crystal  symmetry  method  Δn at 589 nm
Sr4CuO5  R-3m  ML-r²SCAN shifted to the HSE06 gap  0.159
Tl4Si5O12  P-1, #2  ML-r²SCAN+rVV10 shifted to the HSE06 gap  0.038